Q: What does ML-r²SCAN give for PbAl12O19 [P63/mmc]?
A: The effective mass of holes is 2.81 mₑ.